# Neural-network predictions (not simulated directly)

ML-r2SCAN run on Cs4Rb4NaYZr3As8 (space group Pm, monoclinic) finished: static permittivity = 13
ML-r2SCAN run on Hg10As2Te7 (space group P21/c, monoclinic), neutral Te vacancy, at the Te-rich extreme finished: defect formation energy = 1.1 eV
ML-r2SCAN run on Ca6Sn2Sb (space group P-62m) finished: energy of formation = -0.8 eV/atom
ML-r2SCAN run on La2GaRuO6(100) (space group P21/c, monoclinic) finished: ionization energy = 4.0 eV
ML-r2SCAN run on RuIr4In5 (space group P4/mmm) finished: energy of formation = -0.1 eV/atom
ML-r2SCAN+rVV10 run on Pt(001)–Ca-terminated CaZrO3(010) interface (remark: this method failed a lab check) finished: work of separation = 1.5 J/m²
ML-r2SCAN with HSE06 band edges run on Cu2BaSnSe4 (space group I-4, tetragonal), Cu antisite on the Ba site, in the growth limit that most favours this defect (remark: further charges may be stable) finished: formation energy with Fermi level in mid gap = 1.0 eV
ML-r2SCAN run on ZnSc3ZrN5 (space group Cm, monoclinic), neutral N vacancy, at the N-rich extreme finished: defect formation energy = 2.3 eV
ML-r2SCAN run on Sc2SnN(10-12) (space group P3m1, trigonal) finished: surface energy = 1.3 J/m2
ML-r2SCAN run on Be2SiO4 (space group Pnma) finished: mean lattice thermal conductivity with one isotope of each element at 300 K by the Boltzmann equation in r2SCAN = 65 W/(m K)
ML-r2SCAN with hybrid band edges run on a-AlPO3 on an InAs substrate (remark: a learned potential made the glass; this method failed a lab check) finished: electron barrier = 5.0 eV
ML-r2SCAN, quasi-harmonic to first order run on Y2ScN3 (space group I4/mmm, tetragonal) finished: mean linear thermal expansion at 300 K by r2SCAN = 10 10⁻⁶/K
ML-r2SCAN run on Ta3RuAl2C(111) (space group Fd-3m, cubic) finished: surface energy = 2.7 J/m2
ML-r2SCAN run on Ga (space group P4132, cubic), manganese dissolved at low concentration finished: heat of solution from its element = 0.0 eV
ML-r2SCAN run on Sc4RuCu2Al (space group R-3m), (01-12) surface finished: work function = 3.3 eV
ML-r2SCAN run on TiSe(10-11) (space group P-6m2, hexagonal) finished: adsorption energy of CO by r2SCAN = -2.6 eV
ML-DD-RSH-CAM run on Mg2InSbP4 (space group Pmn21, orthorhombic), In antisite on the Mg site (remark: further charges may be stable) finished: transition level above valence band (+1/0) = 2.3 eV
ML-r2SCAN+rVV10 run on NiTe2/GaS monolayer finished: unrelaxed work of separation = 0.2 J/m²
ML-HSE06 run on CaO2 (space group C2/c), As on O's site (remark: further charges may be stable) finished: transition level above valence band (0/-1) = 2.9 eV
ML-r2SCAN+rVV10 with HSE06 band edges run on I4/mmm XeF2(101)/F-43m AlSb(100) stack finished: valence offset (film less substrate) = -2.0 eV
ML-HSE06 with spin–orbit coupling run on CdS0.875Se0.125/AlSb on InP(001) (remark: this method failed a lab check) finished: hole barrier from the first layer into the second = -1.8 eV
an ML model of a dielectric-dependent hybrid with spin–orbit coupling run on PbTi0.25Hf0.75O3/KNbO3 heterojunction, coherently strained to (001)-oriented Sr0.5Ca0.5Zr0.75Ti0.25O3 (remark: this method failed a lab check) finished: hole barrier from the first layer into the second = 0.8 eV
ML-r2SCAN+rVV10 run on amorphous Pt62B30Al8 oxide (remark: a learned potential made the glass) finished: Young's modulus = 69 GPa
ML-r2SCAN+rVV10 with HSE06 band edges run on P63/mmc Ir(10-11) contact on I4/mmm Ca4Bi2O(001) (remark: this method failed a lab check) finished: electron barrier = 0.5 eV